Predictions of a model fitted to DFT for known or invented materials (not simulated directly)

Q: What does ML-r²SCAN give for LiTlZnSe$_{2}$ in C2/m?
A: The formation enthalpy is -0.86 eV per atom.